According to an ML model of a dielectric-dependent hybrid with spin–orbit coupling, β-Al1.5In0.25Ga0.25O3/β-Al0.75Ga1.25O3 on β-AlGaO3(001) (remark: this method failed a lab check) has a valence band offset (β-Al1.5In0.25Ga0.25O3 relative to β-Al0.75Ga1.25O3) of -0.18 eV. At the ML-r2SCAN+rVV10 with HSE06 band edges level, D03 Fe3Si(111) on a monoclinic SrGa4O7(001) substrate (remark: this method failed a lab check) shows an electron barrier height of 0.85 eV. According to ML-r²SCAN, Be4TaN4 [P63/mmc] has a bulk resistivity at room temperature of 56 uOhm cm. According to ML-r2SCAN+rVV10, C26H32Cl2MnY4O2 [P-1, triclinic] has an effective hole mass of 31.7 m₀. According to ML-HSE06 with spin–orbit coupling, the interface of In0.125Al0.375Ga0.5As0.625P0.375 with AlAs0.8125P0.1875 on a (001) GaAs substrate (remark: this method failed a lab check) has a valence band offset (In0.125Al0.375Ga0.5As0.625P0.375 relative to AlAs0.8125P0.1875) of 0.30 eV. According to ML-r2SCAN+rVV10, CrCaAs2 [R-3m, rhombohedral] has an ωp of 3.17 eV. At the ML-HSE06 with spin–orbit coupling level, the interface of Mg0.25Zn0.75O with Mg0.1875Zn0.8125O on a (0001) GaN substrate (remark: this method failed a lab check) shows a conduction band offset (Mg0.1875Zn0.8125O relative to Mg0.25Zn0.75O) of -0.10 eV. At the ML-r2SCAN with hybrid band edges level, amorphous Tm0.9Nb0.1O1.6 on GaN (remark: a learned potential made the glass; this method failed a lab check; 4f levels left out) shows a conduction band discontinuity (Tm0.9Nb0.1O1.6 relative to GaN) of 1.38 eV.